Sr6Cd4Cu4GeAs9 [P21/c], (11-1) surface / ML-r2SCAN+rVV10 / IP: 3.7 eV
SrNdFeO4(1 1 0) surface [I4mm] / ML-r2SCAN meta-GGA (remark: 4f levels left out) / IP: 5.1 eV
K3LiIrO4(0 1 1) surface [C2/c] / ML-r2SCAN meta-GGA / IP: 2.4 eV
Ba5(BO3)3Br(0 0 1) surface [C2221] / ML-r2SCAN meta-GGA / IP: 4.2 eV
Na2Cd3Se4(0 0 1) surface [Ibam] / ML-r2SCAN meta-GGA / IP: 4.4 eV
K4WO5(1 1 0) surface [P-1] / ML-r2SCAN meta-GGA / IP: 3.5 eV
UAl2O6(1 1 -1) surface [C2/c] / ML-r2SCAN+rVV10 / IP: 7.6 eV
cobalt blue (CoAl2O4), (1 0 0) surface / ML-r2SCAN+U+rVV10 / IP: 5.3 eV
MnGaBr2(1 0 0) surface [Pna21] / ML-r2SCAN meta-GGA / IP: 5.5 eV
Ba4Sn3O10(0 0 1) surface [I4/mmm] / ML-r2SCAN meta-GGA / IP: 4.0 eV
Cs3PdH7(1 1 0) surface [P4/mbm] / ML-r2SCAN meta-GGA / IP: 4.0 eV
KClO3 [R3c], (11-20) surface / ML-r2SCAN meta-GGA / IP: 6.9 eV
Ca2ThSnN4(1 0 1) surface [C2/m] / ML-r2SCAN+rVV10 / IP: 3.5 eV
Ba3CrN4(2-1-12) surface [P-31m] / ML-r2SCAN meta-GGA / IP: 1.9 eV
MgSn2Bi6Te9Se4(0001) surface [P63mc] / ML-r2SCAN+rVV10 / IP: 5.4 eV
B4As3Sb [I-42m], (102) surface / ML-r2SCAN meta-GGA / IP: 5.1 eV